Machine-learning estimates, not calculations

PtSi(011)/tetragonal MoO2(100) | ML-predicted r2SCAN+rVV10 | interfacial work of separation: 1.4 J/m2
HfTe2(0001)/Li2Te(111) | ML-predicted r2SCAN+rVV10 (remark: this method failed a lab check: work of separation) | interfacial work of separation: 0.3 J/m2
Ag2F(10-10)/LaAsTe(001) | ML-predicted r2SCAN+rVV10 (remark: this method failed a lab check: work of separation) | interfacial work of separation: 1.7 J/m2
LaCd(110)/MnPt(001) | ML-predicted r2SCAN+rVV10 | interfacial work of separation: 2.8 J/m2